formula & space group & method & electronic density of states at the Fermi level N(E$_F$) [per eV per atom] \\
\hline
KSn2Sb2 & R-3m & ML-r2SCAN+rVV10 & 0.352 \\